# Predictions of a model fitted to DFT for possibly hypothetical materials (not first-principles results)

formula, symmetry, system, functional, remark, result
potassium neodymium tetraphosphate (010) surface, "Imm2, No. 44", -, ML-r2SCAN+U, 4f levels left out, ionization potential 7.8 eV
copper titanium nitride (CuTi35N36), "Pm, No. 6", -, ML-r²SCAN, -, bulk modulus 286 GPa
titanium hafnium nitride (Ti3HfN), "C2/m, No. 12", (100) slab, ML-r²SCAN, -, surface energy 2.0 J/m²
Y2Th14Mg16Te7S (110) surface, "P4mm, No. 99", -, ML-r2SCAN+rVV10, -, work function 3.4 eV
potassium niobium oxide (K2Nb5O9), "P4/mmm, No. 123", (001) slab, ML-GGA-PBEsol, -, surface energy 0.9 J/m²
indium arsenate, "P-1, No. 2", "neutral point defect V(In), In-rich", ML-r2SCAN+U, -, defect formation energy 10.1 eV
sodium lithium copper fluoride (Na2LiCu6F15), "C2, No. 5", -, ML-r2SCAN and HSE06, -, static permittivity 7
film of cubic TiC (100) on cubic PtSn2 (111), -, -, ML-r2SCAN+rVV10, this method failed a lab check, work of separation 1.2 J/m²
intermetallic Pd12Pt3Al, "P4/mmm, No. 123", "neutral point defect V(Al), Al-rich", ML-r²SCAN, -, defect formation energy 3.4 eV
Ca2SiH4, "Pnma, No. 62", -, ML-r²SCAN, -, electronic permittivity 6.1
CdGa2GeSb4, I-42m, "Cd migration by the vacancy mechanism, charge: 2, path: the easiest", ML-r2SCAN+rVV10 on a learned potential's paths, -, migration barrier 1.6 eV
lanthanum rhodium boride (LaRh3B), "Pm-3m, No. 221", -, ML-r²SCAN, without LO-TO splitting, top optical phonon 452 cm⁻¹
non-crystalline Zr0.48Y0.29Ti0.23, -, -, ML-r²SCAN, a learned potential made the glass; the modulus is about 15% above a fully relaxed glass's, Young's modulus 53 GPa
intermetallic Y3ZrPd12, "P4/mmm, No. 123", -, ML-r²SCAN, -, plasma frequency 3.9 eV
calcium strontium oxide (CaSr2O3), "R-3m, No. 166", -, ML-r²SCAN, -, electronic permittivity 3.5
intermetallic SnZrAu2, "Cmmm, No. 65", -, ML-r²SCAN, -, energy of formation -0.4 eV per atom
Ca2BeH2F4 (105) surface, "I-42m, No. 121", -, ML-r²SCAN, -, surface energy 0.6 J/m²
intermetallic LaRh2Al10, "Pbam, No. 55", -, ML-r²SCAN, -, bulk modulus 112 GPa
glassy Se0.42As0.4K0.18, -, -, ML-r2SCAN with HSE06's shift, a learned potential made the glass; this method failed a lab check, predicted Tauc gap 1.6 eV
CuRh, Pnma, -, ML-r²SCAN, without LO-TO splitting, top optical phonon 244 cm⁻¹
glassy Zr0.52Nb0.36La0.12Ox, -, -, ML-r2SCAN+rVV10, a learned potential made the glass, density 5.3 g/cm³
glassy Sn0.81Ga0.11W0.08Ox, -, -, ML-r2SCAN+rVV10, a learned potential made the glass, formation energy -1.8 eV/atom
crystalline Hf3V/a-ZrO2 gate stack, -, -, ML-r²SCAN, a learned potential made the glass, unrelaxed work of separation 4.7 J/m²
CsCl-type NdCd (110)/cubic AlAs (110) contact, -, -, ML-r2SCAN+rVV10 with HSE06 band edges, this method failed a lab check; 4f levels left out, electron barrier 0.6 eV
orthorhombic CoAsS (010)/cubic BeSe (111)A, -, -, ML-r2SCAN+rVV10 with HSE06 band edges, -, valence offset (film less substrate) 0.0 eV
GaN (0001) with a PtSn4 overlayer, -, -, ML-r2SCAN with HSE06 band edges, this method failed a lab check, electron barrier 1.0 eV
NiSnF6, C2/m, at 300 K, ML-r2SCAN+U, -, isotopically pure lattice thermal conductivity 5 W/(m K)
intermetallic La2Pd2Sn, "P4/mbm, No. 127", "(Sn_La + La_Sn) defect complex, charge: 0", ML-r²SCAN, -, energy to exchange two nearby atoms 2.6 eV
molybdenum arsenide (Mo2As), "Fm-3m, No. 225", (111) slab, ML-r²SCAN, -, work function 4.4 eV
Ga4Cu2Te2Se3S3, P1, -, ML-r²SCAN, -, shear modulus 20 GPa
c-BN (001) with a ZrOs overlayer, -, -, ML-r2SCAN with HSE06 band edges, this method failed a lab check, electron barrier 3.4 eV
"tetragonal Ti5Si4 (001)/tetragonal ZnF2 (100) contact, lattice match 4", -, -, ML-r2SCAN+rVV10 with HSE06 band edges, this method failed a lab check, electron barrier 1.0 eV